Surrogate-model predictions

| compound | functional | remark | W_sep [J m-2] |
|---|---|---|---|
| Ti2AlN (0001) [P63/mmc]/Na3PaF8 (110) [I4/mmm] interface | ML-r2SCAN+rVV10 | this method failed a lab check: work of separation | 1.39 |
| Fe (110) [Im-3m]/InGaO3 (10-10) [P63/mmc] interface | ML-r2SCAN+rVV10 | this method failed a lab check: work of separation | 2.12 |
| Co (100) [Fm-3m]/TiO (20-1) [C2/m] interface | ML-r2SCAN+rVV10 | - | 3.43 |
| Im-3m Nb(110) on P21/c La2Si2O7(001) | ML-r2SCAN+rVV10 | this method failed a lab check: work of separation | 1.44 |
| P42/nmc HgI2(001) on Pm-3m BaZrO3(110) | ML-r2SCAN+rVV10 | - | 0.34 |
| Ce(001) on TaN(001) (rock salt structure) | ML-r2SCAN+rVV10 | this method has passed no lab check, and failed one on pairs that react | 2.19 |
| LiPd (10-11) [P-6m2]/Ti2N (110) [P42/mnm] interface | ML-r2SCAN+rVV10 | - | 3.04 |
| Sr3SiO (010) [Pnma]/CaMoO4 (001) [I41/a] interface | ML-r2SCAN+rVV10 | - | 1 |